| compound | symmetry | theory | clamped-ion dielectric permittivity ε(∞) |
|---|---|---|---|
| GaV3O9 | Cc | ML-HSE06 hybrid DFT | 3.5 |